Machine-learning estimates, not calculations

sapphire (aluminum(III) oxide), Fe–Si defect pair (Fe_{Al}–Si_{O}); estimated DFT-HSE06; binding energy E_b ((Fe_{Al}–Si_{O})³⁻ formed from Fe_{Al}⁻ + Si_{O}²⁻, positive if bound): 0.17 eV
wurtzite AlN (space group P63mc), Si on Al's site next to Sn on Al's site; ML-DFT-HSE06; binding energy E_b ((Si_{Al}–Sn_{Al})²⁻ formed from Si_{Al}⁻ + Sn_{Al}⁻, positive if bound): 1.04 eV
monoclinic gallium sesquioxide, Cl–Ta defect pair (Cl_{O}–Ta_{Ga}); ML-DFT-HSE06; binding energy E_b ((Cl_{O}–Ta_{Ga})³⁺ formed from Cl_{O}⁺ + Ta_{Ga}²⁺, positive if bound): -1.13 eV
monoclinic HfO2 (space group P21/c), B on Hf's site next to F on O's site; estimated DFT-HSE06; binding energy E_b ((B_{Hf}–F_{O})⁻ formed from B_{Hf}²⁻ + F_{O}⁺, positive if bound): 1.1 eV
wurtzite GaN (space group P63mc), Mg on Ga's site next to Re on Ga's site; surrogate DFT-HSE06; binding energy E_b (Fermi energy at mid-gap, positive if bound): 1.02 eV
h-boron nitride (space group P6_3/mmc), Ga–Sb defect pair (Ga_{B}–Sb_{B}); ML-estimated DFT-HSE06; binding energy E_b ((Ga_{B}–Sb_{B})⁰ formed from Ga_{B}⁰ + Sb_{B}⁰, positive if bound): 0.33 eV
wurtzite beryllium monoxide, Ca–Sc defect pair (Ca_{Be}–Sc_{Be}); ML-DFT-HSE06; binding energy E_b ((Ca_{Be}–Sc_{Be})⁻ formed from Ca_{Be}⁰ + Sc_{Be}⁻, positive if bound): 0.78 eV
α-quartz SiO2 (space group P3221), Be on Si's site next to Mg on Si's site; ML-estimated DFT-HSE06; binding energy E_b (Fermi energy at mid-gap, positive if bound): -0.85 eV
disilicon dinitride oxide (Si2N2O) (space group Cmc2_1), I–Li defect pair (I_{O}–Li_{i}); surrogate DFT-HSE06; binding energy E_b ((I_{O}–Li_{i})²⁻ formed from I_{O}⁻ + Li_{i}⁻, positive if bound): 0.15 eV
4H-carborundum, Bi–Ga defect pair (Bi_{C}–Ga_{Si}); ML-predicted DFT-HSE06; binding energy E_b ((Bi_{C}–Ga_{Si})⁰ formed from Bi_{C}⁺ + Ga_{Si}⁻, positive if bound): 0.69 eV
cadmium(II) telluride (CdTe), Br–Na defect pair (Br_{Te}–Na_{Cd}); surrogate DFT-HSE06; binding energy E_b ((Br_{Te}–Na_{Cd})⁰ formed from Br_{Te}⁺ + Na_{Cd}⁻, positive if bound): 0.74 eV
diamond (carbon), Mg–Ni defect pair (Mg_{C}–Ni_{i}); ML-estimated DFT-HSE06; binding energy E_b ((Mg_{C}–Ni_{i})⁻ formed from Mg_{C}⁻ + Ni_{i}⁰, positive if bound): 3.52 eV
gallium monoarsenide (GaAs), Ag–As defect pair (Ag_{Ga}–As_{Ga}); surrogate DFT-HSE06; binding energy E_b ((Ag_{Ga}–As_{Ga})⁰ formed from Ag_{Ga}⁻ + As_{Ga}⁺, positive if bound): 1.09 eV
ordered Hf0.5Zr0.5O2 (space group Pc), Re–H defect pair (Re_{Hf}–H_{i}), ordered alloy phase; ML-DFT-HSE06; binding energy E_b (Fermi level at the host's own trapped hole's level, positive if bound): -0.17 eV
2H-tungsten(IV) selenide (space group P6_3/mmc), Ti–C defect pair (Ti_{W}–C_{i}); surrogate DFT-HSE06; binding energy E_b (Fermi energy at the conduction band edge, positive if bound): 0.95 eV
gallium(III) antimonide (GaSb), P–Te defect pair (P_{Ga}–Te_{Sb}); estimated DFT-HSE06; binding energy E_b ((P_{Ga}–Te_{Sb})⁺ formed from P_{Ga}⁰ + Te_{Sb}⁺, positive if bound): 0.55 eV
bixbyite diindium trioxide, Al–Ca defect pair (Al_{In}–Ca_{In}); ML-DFT-HSE06; binding energy E_b ((Al_{In}–Ca_{In})⁻ formed from Al_{In}⁰ + Ca_{In}⁻, positive if bound): 0.06 eV
elemental silicon (Si), Mn–Si defect pair (Mn_{i}–Si_{i}); surrogate DFT-HSE06; binding energy E_b (Fermi energy at mid-gap, positive if bound): 2.13 eV
diamond-cubic Ge (space group Fd-3m), interstitial Ni next to interstitial vanadium (V, which isn't a vacancy); ML-predicted DFT-HSE06; binding energy E_b (neutral pair from neutral constituents, positive if bound): 0.4 eV
cubic boron monoarsenide, Se–Mn defect pair (Se_{As}–Mn_{i}); ML-estimated DFT-HSE06; binding energy E_b ((Se_{As}–Mn_{i})²⁺ formed from Se_{As}⁺ + Mn_{i}⁺, positive if bound): -0.39 eV
indium monophosphide (InP), B–Sn defect pair (B_{In}–Sn_{In}); ML-DFT-HSE06; binding energy E_b (Fermi energy at the valence band edge, positive if bound): -0.03 eV
rhombohedral perovskite lanthanum aluminium oxide, Ag–Ca defect pair (Ag_{La}–Ca_{La}); estimated DFT-HSE06; binding energy E_b ((Ag_{La}–Ca_{La})⁰ formed from Ag_{La}⁰ + Ca_{La}⁰, positive if bound): 0.56 eV
monoclinic ZrO2 (space group P21/c), As on O's site next to interstitial O; surrogate DFT-HSE06; binding energy E_b (Fermi energy at the conduction band edge, positive if bound): 0.05 eV
rutile tin(IV) oxide, Se–Y defect pair (Se_{O}–Y_{Sn}); estimated DFT-HSE06; binding energy E_b ((Se_{O}–Y_{Sn})⁻ formed from Se_{O}⁰ + Y_{Sn}⁻, positive if bound): 0.05 eV